Estimates, from a fitted model

# ML-estimated volume per atom V₀ [Å³]; ML-estimated modulus of elasticity [GPa]; ML-estimated thermal conductivity [W/m·K]
MnH₆Ni₂C₆Br₆O₉: 16.82 20.2 2.18
Sc₅Sr₆NaCl₄O₁₂: 16.35 111 2.36
GaTi₂Sr: 24.0 67 7.3
Bi₁.₅₈Gd₀.₄₂O₃: 16.26 89 1.11
Rb2MoSeS3: 31.0 18.2 0.99
Gd₂CSe: 21.1 135 4.01
MgH₄C₆SeBr₂F₃ [P1̄]: 15.10 15.4 1.74
BrSbOF₉: 15.37 17.4 1.04
Ni2Nb9Ge8: 15.84 256 8.9
GdCoGe₂: 17.79 123 15.8
Ba₃Co₂P₄O₁₆: 13.82 79 2.03
Sr₃KAsO₆: 15.58 98 1.47
AgScCs₂F₆: 18.20 48.7 0.81
MoH₂C₁.₂Sb₀.₈NO₃: 13.47 35.9 2.56
Os₃In₄Cd: 19.11 157 10.5
LuSi₂Ru₀.₈Rh₁.₂: 15.65 225 22.8
Sn₃Ba₂: 35.5 44.0 1.63
Ag₀.₉Se₀.₁H₂C₅N₅: 13.16 13.0 1.79
LiO8ScW2 [P-1]: 11.42 125 3.18
NbBRh₂: 12.65 291 14.5
K2Co3S2: 21.3 48.1 2.44
Fe₇Cs₇P₈S₃₄: 26.3 26.0 1.40
Al₄CuFe₄B₁₂O₂₈: 8.41 272 7.9
NiNa₂Sr₂S₂O₂: 18.79 73 1.77
Ba₃BTaS₇: 25.3 47.7 0.70
Ba3AgN: 34.8 29.2 2.47
Mg₀.₆Zn₀.₄CO₃: 9.36 150 3.95
NaSbO₂ (sodium antimonite): 15.88 51 2.82
Re₃K₂Se₆: 25.3 37.8 1.73
Cl₁₁O₃Ru: 24.0 14.3 1.42
AgGe: 18.53 76 29.5
IrSr₂Se₃F₂: 20.6 68 2.87